Rough figures, taken from calculations and perturbed at random

Task: estimate the approximate HSE06 result for substitutional Ga on the In sublattice diffusing with a In vacancy [-3] in In2O3 (bixbyite).
Answer: migration enthalpy (in all three dimensions) 1.92 eV